Cu(001) on RuO2(100) (rutile structure) was studied in ML-r²SCAN+rVV10 (remark: this method failed a lab check), where its reversible work per unit area to separate the interface into two free surfaces equals 2.05 J/m2.